Estimates, from a fitted model

# ML-estimated band gap E_g [electron volts]; ML-estimated Debye temperature θ_D [K]; ML-estimated room-temperature thermal conductivity [W/(m K)]
BiLiC2O4 3.1, 290, 1.90
Al2SrSiS6 4.0, 330, 1.15
La4Si3S6O6 4.2, 340, 2.18
GdCdK3O4 3.2, 280, 1.75
MoSe1.9S0.1 1.5, 260, 23.1
AlS9SbSm4 2.2, 280, 0.72
LaTa0.99Sb0.01N2O 2.0, 440, 3.67
Na0.2K0.8Ag2PS4 2.9, 220, 0.456
RhKO2 1.8, 440, 7.6
HgCoP3O9 3.6, 370, 1.85
Tl0.1Ga0.9N 2.6, 550, 20.7
NiSn0.94Sr0.06B2O6 4.2, 610, 8.4
KLi2O3H3 6.2, 430, 2.59
In0.11Ga1.89HgSe4 1.9, 200, 1.20
Li2P2WO9 (C2/c) 3.9, 390, 2.60
Cr1.25Se0.75WO6 2.4, 420, 3.42
Cu0.52Cd0.48O (P63mc) 1.7, 320, 6.4
La2Ga0.33SbS1.25Se3.75 1.3, 220, 0.67
Nd3Zn4RbO9 3.5, 380, 2.18
Cu2KBCl2O3 3.0, 260, 2.42
MgP2O6 8.5, 620, 5.5
HoLiS2 3.5, 310, 2.87
CuBaSe4 1.3, 190, 0.89
AgScSe2 1.3, 220, 1.08